Learned estimates of DFT results (not calculations):

| Crystal | Space group | Method | Result |
|---|---|---|---|
| rhombohedral Al2FeIr2LaMg | R-3m | ML-r2SCAN | bulk modulus 113 GPa |
| orthorhombic HfO6Zr2 | Pnnm | ML-HSE06 | estimated band gap 5.42 eV |
| Y4SiBr6 | Pbam | ML-r²SCAN+rVV10 | estimated band gap 0.00 eV |
| trigonal CIn5Mg18Zr30 (10-12) | P-31m | ML-PBEsol | work function 3.71 eV |